Estimates for ideal, clean interfaces

film of Co₂Si(101) on BeSiN₂(010) / estimated r²SCAN+rVV10 (remark: this method failed a lab check: work of separation) / work of separation: 2.66 J/m^2
film of NbSb₂(101̄) on Mo₅Si₃(110) / estimated r²SCAN+rVV10 / work of separation: 2.09 J/m^2
P42/mnm IrO2(100) on Cmcm NbB(001) / estimated r²SCAN+rVV10 / work of separation: 4.98 J/m^2
film of HfN(100) on ScAlN₂(010) [wurtzite (10-10)] / estimated r²SCAN+rVV10 (remark: this method failed a lab check: work of separation) / work of separation: 1.95 J/m^2